Machine-learning estimates, not calculations

ZnTe, interstitial arsenic (As_i) diffusion, +1 charge state
functional: surrogate DFT-r2SCAN
migration barrier: 0.45 eV

zinc-blende BAs (F-43m, cubic), calcium–vacancy pair moving on the boron sublattice, neutral
functional: estimated DFT-HSE06
migration barrier: 3.93 eV

4H-SiC (P63mc, hexagonal), lithium–vacancy pair moving on the silicon sublattice, +1 charge state
functional: ML-predicted DFT-r2SCAN
migration barrier: 4.26 eV

InP, interstitial barium (Ba_i) diffusion, +2 charge state
functional: ML-DFT-HSE06
migration barrier: 1.34 eV

MgO, yttrium–vacancy pair moving on the magnesium sublattice, -1 charge state
functional: ML-predicted DFT-r2SCAN
migration barrier: 2.79 eV

GaP (F-43m), Si migration by the vacancy mechanism, zinc-blende, on P's site, paired with a vacancy of P, charge 0
functional: surrogate DFT-r2SCAN
migration barrier: 2.73 eV

GaN (P63mc), Mn migration by the vacancy mechanism, wurtzite, on Ga's site, paired with a vacancy of Ga, charge -2
functional: estimated DFT-HSE06
migration barrier: 2.42 eV

YOF (R-3m), P migration by the interstitial mechanism, rhombohedral, charge +1
functional: ML-estimated DFT-r2SCAN
migration barrier: 1.24 eV

bcc Ta (Im-3m, cubic), indium–vacancy pair moving on the tantalum sublattice
functional: surrogate DFT-r2SCAN
migration barrier: 1 eV

TiO2 (P42/mnm), Br migration by the vacancy mechanism, rutile, on O's site, paired with a vacancy of O, charge +3
functional: ML-predicted DFT-r2SCAN
migration barrier: 1.78 eV

TiC (Fm-3m), Sr migration by the vacancy mechanism, rock-salt, on C's site, paired with a vacancy of C
functional: ML-estimated DFT-r2SCAN
migration barrier: 4.34 eV

orthorhombic YF3 (Pnma, orthorhombic), interstitial zirconium (Zr_i) diffusion, +4 charge state
functional: surrogate DFT-r2SCAN
migration barrier: 2.32 eV

cuprite Cu2O (Pn-3m, cubic), interstitial titanium (Ti_i) diffusion, +4 charge state
functional: ML-DFT-r2SCAN
migration barrier: 1.05 eV

ordered crystalline ZnGaInO4 (P2/m, monoclinic), interstitial phosphorus (P_i) diffusion, +1 charge state
functional: ML-DFT-r2SCAN
migration barrier: 1.13 eV

zircon-type ZrSiO4 (I41/amd, tetragonal), interstitial sulfur (S_i) diffusion, neutral
functional: surrogate DFT-r2SCAN
migration barrier: 0.55 eV

GaAs (F-43m), Co migration by the interstitial mechanism, zinc-blende, charge +3
functional: ML-estimated DFT-HSE06
migration barrier: 1.2 eV